# Estimates from a network trained on simulations for real and hypothetical materials (not simulated directly)

ML-r²SCAN+rVV10 predicts that amorphous arsenic-antimony-tellurium (29 at.% As, 26 at.% Sb and 45 at.% Te) (remark: a learned potential made the glass) has a formation energy of 0.07 eV/atom.
ML-r²SCAN+rVV10 predicts that a-Sn22.4In7.1Al6O64.5 (remark: a learned potential made the glass) has a formation energy of -1.97 eV/atom.
ML-r²SCAN+rVV10 gives a-Si0.169C0.74N0.091:H (23 at.% H, ρ = 1.704 g/cm³) (remark: a learned potential made the glass) a formation energy of 0.17 eV/atom.
ML-DFT (r2SCAN) gives iron-magnesium-carbon metallic glass (48 at.% Fe, 46 at.% Mg and 6 at.% C) (remark: a learned potential made the glass) a formation energy of 0.14 eV/atom.
ML-r²SCAN+rVV10 predicts that a-Ti21.2Nb10.4O68.4 (remark: a learned potential made the glass) has a formation energy of -3.13 eV/atom.
ML-r²SCAN+rVV10 gives amorphous Al60Ni29Ti11 oxide (remark: a learned potential made the glass) a formation energy of -2.88 eV/atom.
ML-r²SCAN+rVV10 predicts that a-Mg32.2Zr11.9O55.9 (remark: a learned potential made the glass) has a formation energy of -3.14 eV/atom.
ML-r²SCAN+rVV10 gives amorphous Ba oxide (remark: a learned potential made the glass) a formation energy of -2.71 eV/atom.
ML-r²SCAN+rVV10 gives a-Hf21.1Si6.2Nb5.2O67.5 (remark: a learned potential made the glass) a formation energy of -3.42 eV/atom.
ML-DFT (r2SCAN) predicts that cobalt-hafnium metallic glass (78 at.% Co and 22 at.% Hf) (remark: a learned potential made the glass) has a formation energy of -0.07 eV/atom.
ML-r²SCAN+rVV10 gives amorphous germanium-arsenic-sulfur (28 at.% Ge, 22 at.% As and 50 at.% S) (remark: a learned potential made the glass) a formation energy of -0.16 eV/atom.
ML-DFT (r2SCAN) gives iron-silicon-boron metallic glass (67 at.% Fe, 21 at.% Si and 12 at.% B) (remark: a learned potential made the glass) a formation energy of -0.06 eV/atom.